These calculated values have been blurred a little, so none is exact

m-HfO2, Ba_Hf substitutional defect immediately neighbouring one Ca atom in place of a host Hf atom
functional: approximate HSE06
remark: the host may rearrange around Ba_Hf–Ca_Hf(0); the host may rearrange around Ba_Hf(0); the host may rearrange around Ca_Hf(0)
pair binding energy (Ba_Hf(0) + Ca_Hf(0) → Ba_Hf–Ca_Hf(0)): 1.66 eV

wurtzite AlN, nearest-neighbor pair of titanium in place of one aluminum atom and substitutional scandium on the aluminum sublattice
functional: approximate HSE06
pair binding energy (Sc_Al(0) + Ti_Al(+1) → Sc_Al–Ti_Al(+1)): 0.16 eV

crystalline InGaZnO4, with Ga and Zn ordered in rows, F interstitial next to F at an interstitial site
functional: approximate HSE06
remark: F_i can rearrange into a lower defect
energy lowering upon pairing, F_i(0) + F_i(0) → F_i–F_i(0): 2.96 eV

α-quartz SiO2, As on the Si site paired with an O interstitial
functional: approximate HSE06
remark: the host may rearrange around As_Si–O_i(-3); As_Si–O_i(-3) may not be converged
association energy for As_Si(-1) + O_i(-2) → As_Si–O_i(-3): -1.03 eV

4H-SiC, one Cl atom in place of a host C atom and the Si-on-C substitution on neighbouring sites
functional: approximate HSE06
binding energy evaluated at mid-gap: 0.25 eV

wurtzite GaN (space group P63mc), substitutional F on the N site next to the Be_Ga substitutional defect
functional: approximate HSE06
neutral binding energy: 3.68 eV

baddeleyite (ZrO2), Sr at a Zr site paired with Ti in place of one Zr atom
functional: approximate HSE06
remark: the host may rearrange around Sr_Zr–Ti_Zr(0); the host may rearrange around Sr_Zr(0)
binding energy of the pair in charge state 0: 0.96 eV

ZrSiO4 (space group I41/amd), La_Zr-La_Zr complex
functional: approximate HSE06
binding energy (positive if they attract) (Fermi level at the host's own trapped electron's level): -0.24 eV

β-Ga2O3, interstitial H beside N substituting for O
functional: approximate HSE06
remark: N_O–H_i(+5) may not be converged
binding energy (attraction positive) for N_O(+4) + H_i(+1) → N_O–H_i(+5): -1.04 eV

CaF2 (space group Fm-3m), interstitial hydrogen beside a missing calcium atom
functional: approximate HSE06
remark: v_Ca–H_i(-3) may not be converged
binding energy at E_F = the conduction band's bottom: -0.49 eV

bulk 2H-WS2, Cl on S's site next to O on S's site
functional: approximate HSE06
Fermi-level-dependent binding energy at mid-gap: 0.12 eV

germanium, O at an interstitial site paired with an interstitial O atom at nearest-neighbour distance
functional: approximate HSE06
binding energy, neutral complex from neutral partners: 0.38 eV

θ-Al2O3 (space group C2/m), complex of magnesium substituting for aluminum and nitrogen substituting for oxygen
functional: approximate HSE06
binding energy of the complex formed via Mg_Al(-1) + N_O(0) → Mg_Al–N_O(-1): -0.22 eV

Hf0.5Zr0.5O2 in hafnia's polar orthorhombic form, with Hf and Zr in alternate (001) planes, single O vacancy and a vacancy left by a missing O atom side by side
functional: approximate HSE06
binding energy (positive if they attract) (v_O(0) + v_O(0) → v_O–v_O(0)): 0.21 eV

zinc-blende GaP (space group F-43m), nearest-neighbor pair of a vacant P site and Mg substituting for Ga
functional: approximate HSE06
remark: v_P can rearrange into a lower defect
binding energy (positive if they attract) (Mg_Ga(-1) + v_P(0) → Mg_Ga–v_P(-1)): 1.23 eV

In0.5Ga0.5As, with In and Ga in alternate (001) planes (the real alloy is mostly random), S_As-Sn_In complex
functional: approximate HSE06
binding energy of the neutral pair: -0.45 eV

diamond cubic Si (space group Fd-3m), complex of substitutional C on the Si site and the Zn-on-Si substitution at nearest-neighbour separation
functional: approximate HSE06
binding energy, neutral complex from neutral partners: -0.02 eV

hexagonal La2O3, complex of the O_i defect and Si occupying one La site at nearest-neighbour separation
functional: approximate HSE06
remark: the host may rearrange around O_i(+2)
binding energy of the +3 complex: -0.08 eV

zinc-blende GaAs, 1NN complex of substitutional Sn on the Ga site with Te occupying one As site
functional: approximate HSE06
binding energy of the 0 complex: 0.06 eV

β-Si3N4, first-neighbour pair formed by C occupying one Si site and Ge on the Si sublattice
functional: approximate HSE06
charge-neutral pair binding energy: 0.62 eV

wurtzite ZnO, substitutional S on the O site and Li at an interstitial site side by side
functional: approximate HSE06
binding energy for S_O(0) + Li_i(+1) → S_O–Li_i(+1): 0.01 eV

cubic Sc2O3 (space group Ia-3), Zr on Sc's site next to a vacancy of Sc
functional: approximate HSE06
neutral-state association energy: 4.15 eV

bixbyite In2O3, W on the In site next to Zn substituting for In
functional: approximate HSE06
association energy for W_In(+3) + Zn_In(-1) → W_In–Zn_In(+2): 1.61 eV

bixbyite Y2O3, one H atom in an interstitial position as a nearest neighbour of Al on the Y sublattice
functional: approximate HSE06
binding energy (positive if they attract) (Al_Y(0) + H_i(-1) → Al_Y–H_i(-1)): -0.24 eV

h-BN (space group P63/mmc), nearest-neighbor pair of a boron vacancy and magnesium at a boron site
functional: approximate HSE06
remark: Mg_B–v_B(+1) can rearrange into a lower defect; Mg_B–v_B can rearrange into a lower defect; v_B can rearrange into a lower defect
binding energy for E_F pinned at the valence band's top: 3.18 eV

orthorhombic Si2N2O, interstitial H beside F replacing an O atom
functional: approximate HSE06
binding energy (positive if they attract) (Fermi level at the valence band's top): -1 eV